The numbers that follow are not calculations or measurements: all are machine-learned estimates of what the specified method would give. Some random noise has been added.

At the ML-predicted r2SCAN level, the dopant segregation energy for the C_i defect at the buried interface of EuSi2-covered Si(110) (remark: an idealized interface) is -3.07 eV.
Entry for Al at an interstitial site where Pd2As meets Si(001) (remark: an idealized interface): ML-predicted r2SCAN interface segregation energy = -2.7 eV.
The value we adopt for the ML-predicted r2SCAN interface segregation energy (referenced to the dopant inside the semiconductor, negative if the best interface site attracts it) of an extra Fe atom between lattice sites where amorphous TaYO4 meets Si(001) (remark: an idealized interface; a learned potential made the glass) is about 0.1 eV.
Applied to the Mn interstitial at the Gd/SiGe(001) interface (remark: an idealized interface), ML-predicted r2SCAN gives the segregation energy (dopant energy at the best interface site minus that inside the semiconductor) as -4.0 eV.
Here the energy of segregation (dopant at the optimal interface site minus dopant in the semiconductor) for the HfGe/Ge(110) interface with Sn substituting for Ge (remark: an idealized interface) is given by ML-predicted r2SCAN as about -0.2 eV.
Method: ML-predicted r2SCAN; property: dopant segregation energy (best interface site relative to the semiconductor interior, negative if the interface is preferred); structure: a single C atom replacing Si at the interface of Lu5Si3 (relaxed from COD 7222809) on Si(001) (remark: an idealized interface); value: -1.20 eV.
Result for Ni2B on Si(111) with Te on the Si sublattice at the interface (remark: an idealized interface), ML-predicted r2SCAN level, interface segregation energy (referenced to the dopant inside the semiconductor, negative if the best interface site attracts it): -1.1 eV.
The dopant segregation energy obtained with ML-predicted r2SCAN for LaCu2 (relaxed from COD 1524225) on Si(111) with Al on the Si sublattice at the interface (remark: an idealized interface) is -0.7 eV.
